These calculated values have been blurred a little, so none is exact.

Here the band offset shift (GaAs − Ge) for Sn in place of Ge at the interface of GaAs on Ge(110) (1.46×10¹⁴ per cm²) is given by approximate HSE06 as about 0.0 eV.
We consider interstitial H at the In$_{0.25}$Ga$_{0.75}$As/GaAs(001) interface (1.56·10¹⁴ at./cm²), for which the approximate HSE06 change in the band offsets of In$_{0.25}$Ga$_{0.75}$As relative to GaAs is about -0.03 eV.
Approximate r2SCAN change in the band offsets of AlAs relative to GaAs for Al- or Ga-site B at the AlAs-on-GaAs(001) interface (1.56·10¹⁴ at./cm²): about -0.01 eV.
For Al- or Ga-site In at the AlN-on-GaN(0001) interface (0.71·10¹⁴ at./cm²), the approximate r2SCAN change in the band offsets of AlN relative to GaN is -0.1 eV.
Result for an interfacial Pb_Ge or Pb_Si defect in the Ge/Si(111) heterostructure (1.95·10¹⁴ at./cm²), approximate r2SCAN level, shift in the band lineup of Ge with respect to Si: about 0.0 eV.
Based on approximate HSE06, the change in the band offsets of In$_{0.5}$Ga$_{0.5}$As relative to InP for Ga- or In-site B at the In$_{0.5}$Ga$_{0.5}$As-on-InP(001) interface (1.43·10¹⁴ at./cm²) is estimated at 0.0 eV.
The approximate r2SCAN value of the band offset shift (Si$_{0.75}$Ge$_{0.25}$ − Si) for an interfacial N_Ge or N_Si defect in the Si$_{0.75}$Ge$_{0.25}$/Si(001) heterostructure (0.84·10¹⁴ at./cm²) (remark: another sort of site lies lower; the alloy is an ordered stand-in; a nearly equal site gives another shift) is about 0.02 eV.
Next is Sb replacing As at the interface between Al$_{0.5}$Ga$_{0.5}$As and the GaAs(001) substrate (0.78·10¹⁴ at./cm²), where approximate r2SCAN puts the change in the band offsets of Al$_{0.5}$Ga$_{0.5}$As relative to GaAs at about 0.0 eV.
Evaluating the change in the band offsets of In$_{0.5}$Al$_{0.5}$As relative to In$_{0.5}$Ga$_{0.5}$As for O replacing As at the interface between In$_{0.5}$Al$_{0.5}$As and the In$_{0.5}$Ga$_{0.5}$As(001) substrate (1.44·10¹⁴ at./cm²) with approximate HSE06 gives 0.02 eV.
Applied to Al in place of Ga or In at the interface of In0.5Ga0.5P on GaAs(001) (1.56×10¹⁴ per cm²), approximate r2SCAN gives the change in the band offsets of In$_{0.5}$Ga$_{0.5}$P relative to GaAs as 0.02 eV.
As for substitutional Pb on the Ge site at the GaAs/Ge(001) interface (1.55·10¹⁴ at./cm²), the band offset shift (GaAs − Ge) with approximate r2SCAN comes out at about 0.06 eV.
Approximate r2SCAN puts the change in the band offsets of In$_{0.5}$Al$_{0.5}$P relative to In$_{0.5}$Ga$_{0.5}$P for B in place of Al, Ga or In at the interface of In0.5Al0.5P on In0.5Ga0.5P(001) (1.55×10¹⁴ per cm²) at about 0.01 eV.
As for an interfacial C_Ge or C_Si defect in the Si$_{0.5}$Ge$_{0.5}$/Si(111) heterostructure (1.95·10¹⁴ at./cm²) (remark: the alloy is an ordered stand-in), the band offset shift (Si$_{0.5}$Ge$_{0.5}$ − Si) with approximate HSE06 comes out at -0.06 eV.
For the shift in the band lineup of Ge with respect to Si of O as an interstitial at the interface of Ge on Si(111) (1.95×10¹⁴ per cm²), approximate r2SCAN yields about 0.0 eV.
Based on approximate r2SCAN, the change in the band offsets of InAs relative to GaSb for Al replacing Ga at the interface between InAs and the GaSb(001) substrate (1.33·10¹⁴ at./cm²) is estimated at -0.02 eV.
Approximate r2SCAN | Ga- or In-site Sc at the In$_{0.5}$Ga$_{0.5}$As-on-InP(001) interface (0.72·10¹⁴ at./cm²) | change in the band offsets of In$_{0.5}$Ga$_{0.5}$As relative to InP | 0.01 eV
If you need the band offset shift (Si$_{0.5}$Ge$_{0.5}$ − Si) for an interfacial Sn_Ge or Sn_Si defect in the Si$_{0.5}$Ge$_{0.5}$/Si(110) heterostructure (1.19·10¹⁴ at./cm²) (remark: the alloy is an ordered stand-in), approximate r2SCAN gives about -0.01 eV.
Using approximate r2SCAN, we find that the change in the band offsets of In$_{0.5}$Al$_{0.5}$As relative to InP for As- or P-site Bi at the In$_{0.5}$Al$_{0.5}$As-on-InP(001) interface (0.72·10¹⁴ at./cm²) is 0.00 eV.
